Surrogate-model predictions

- Ni$_2$Si(210)–CoAl(110) interface: ML-estimated r2SCAN+rVV10 (remark: this method has passed no lab check, and failed one on pairs that react) separation work 3.9 J/m^2
- hcp Lu(0001) with a tetragonal MoO$_2$(001) overlayer: ML-estimated r2SCAN+rVV10 ideal work of separation (W$_{sep}$) 4 J/m^2
- tetragonal V$_8$N(100) with a bcc Na(110) overlayer: ML-estimated r2SCAN+rVV10 ideal work of separation (W$_{sep}$) 1.3 J/m^2
- P213 FeSi(100) on I-42d CuInTe2(001): ML-estimated r2SCAN+rVV10 ideal work of separation (W$_{sep}$) 1.8 J/m^2
- cubic Y$_3$Al$_5$O$_{12}$(110) with a body-centered tetragonal In(001) overlayer: ML-estimated r2SCAN+rVV10 (remark: this method failed a lab check: work of separation) ideal work of separation (W$_{sep}$) 1.3 J/m^2
- orthorhombic NiGe(101) with a CsCl-type TbZn(110) overlayer: ML-estimated r2SCAN+rVV10 ideal work of separation (W$_{sep}$) 2.9 J/m^2
- chalcopyrite AgAlTe$_2$(101) with a hexagonal TaSi$_2$(10$\bar{1}$0) overlayer: ML-estimated r2SCAN+rVV10 (remark: this method failed a lab check: work of separation) ideal work of separation (W$_{sep}$) 1.4 J/m^2
- P4/nmm Ta2Se(001) on Pm-3m NbO(100): ML-estimated r2SCAN+rVV10 ideal work of separation (W$_{sep}$) 1.4 J/m^2
- rhombohedral RbTmO$_2$(10$\bar{1}$1) with a δ-Ni$_2$Si(101) overlayer: ML-estimated r2SCAN+rVV10 (remark: this method failed a lab check: work of separation) ideal work of separation (W$_{sep}$) 0.7 J/m^2
- Pnma TiB(101) on I41/amd TbVO4(110): ML-estimated r2SCAN+rVV10 (remark: this method failed a lab check: work of separation) ideal work of separation (W$_{sep}$) 2.7 J/m^2
- orthorhombic ScSi(001) with a cubic HfRu(110) overlayer: ML-estimated r2SCAN+rVV10 ideal work of separation (W$_{sep}$) 2.8 J/m^2
- cubic PbS(100) with a tetragonal HgCdTe$_2$(001) [zincblende (100)] overlayer: ML-estimated r2SCAN+rVV10 ideal work of separation (W$_{sep}$) 0.3 J/m^2
- anti-ThCr2Si2-type La$_2$BiO$_2$(103) with a cubic HfRu(110) overlayer: ML-estimated r2SCAN+rVV10 ideal work of separation (W$_{sep}$) 2.1 J/m^2
- A15 Cr$_3$Si(110) with a cubic Laves phase HfMo$_2$(110) overlayer: ML-estimated r2SCAN+rVV10 ideal work of separation (W$_{sep}$) 5.5 J/m^2
- orthorhombic V$_6$Si$_5$(010) with a tetragonal Hf$_3$Si$_2$(100) overlayer: ML-estimated r2SCAN+rVV10 ideal work of separation (W$_{sep}$) 4 J/m^2
- L12 VRh$_3$(111) with a hexagonal Mg(0001) overlayer: ML-estimated r2SCAN+rVV10 ideal work of separation (W$_{sep}$) 3.2 J/m^2
- Fm-3m TaC(100) on P63/mmc Pm(0001): ML-estimated r2SCAN+rVV10 ideal work of separation (W$_{sep}$) 2.5 J/m^2
- hexagonal Be(10$\bar{1}$0) with a cubic Laves phase NdPt$_2$(100) overlayer: ML-estimated r2SCAN+rVV10 ideal work of separation (W$_{sep}$) 3.2 J/m^2
- rhombohedral Ti$_2$O$_3$(01$\bar{1}$2) with a C15 LuIr$_2$(100) overlayer: ML-estimated r2SCAN+rVV10 ideal work of separation (W$_{sep}$) 2.9 J/m^2
- orthorhombic CoGe$_2$(201) with a hcp Os(10$\bar{1}$1) overlayer: ML-estimated r2SCAN+rVV10 ideal work of separation (W$_{sep}$) 4.1 J/m^2
- orthorhombic ScAlN$_2$(100) [wurtzite (11-20)] with a cubic ScPtSb(110) overlayer: ML-estimated r2SCAN+rVV10 ideal work of separation (W$_{sep}$) 1.7 J/m^2
- orthorhombic Ba$_2$PdF$_6$(100) with an antiperovskite Ti$_3$InN(110) overlayer: ML-estimated r2SCAN+rVV10 (remark: this method failed a lab check: work of separation) ideal work of separation (W$_{sep}$) 2.1 J/m^2
- P63/mmc La(0001) on P3121 AlAsO4(0001): ML-estimated r2SCAN+rVV10 (remark: this method failed a lab check: work of separation) ideal work of separation (W$_{sep}$) 3 J/m^2
- F-43m LiAlGe(110) on Pbcn Rh2S3(010): ML-estimated r2SCAN+rVV10 ideal work of separation (W$_{sep}$) 1.9 J/m^2